Calculated results with some random noise added

approximate DFT-HSE06 gives Ca on Ga's site next to Li on Ga's site in wurtzite GaN (P63mc) (remark: the host may rearrange around Ca_Ga–Li_Ga(0)) a transition level (0/−2) below Ec of 2.29 eV. approximate DFT-HSE06 gives a hydrogen interstitial complexed with a nitrogen atom occupying an oxygen lattice site (H_i–N_O) in alpha-Al2O3 a double donor level (+2/+1) above Ev of 0.85 eV. approximate DFT-HSE06 predicts that a hafnium vacancy defect complexed with a fluorine atom occupying an oxygen lattice site (Vac_Hf–F_O) in monoclinic HfO2 (P2_1/c) (remark: the host may rearrange around F_O–v_Hf(-1); the host may rearrange around v_Hf(-2)) has a pair binding energy for (F_O–Vac_Hf)^{-1} from F_O^{+1} + Vac_Hf^{-2} (energy cost of separating the pair) of 1.03 eV. approximate DFT-HSE06 predicts that a magnesium atom occupying a copper lattice site complexed with a magnesium atom occupying a copper lattice site (Mg_Cu–Mg_Cu) in cuprite (Cu2O) (remark: the host may rearrange around Mg_Cu–Mg_Cu(0)) has a pair binding energy for neutral defects (energy cost of separating the pair) of 1.73 eV.